Surrogate-model predictions

diamond-cubic carbon [#227], V_C-mediated Br_C diffusion, 1+ charge state by estimated r2SCAN -> migration barrier 9.31 eV
zinc-blende cadmium(II) telluride [#216], interstitial I diffusion, 1- charge state by ML-predicted r2SCAN -> migration barrier 0.84 eV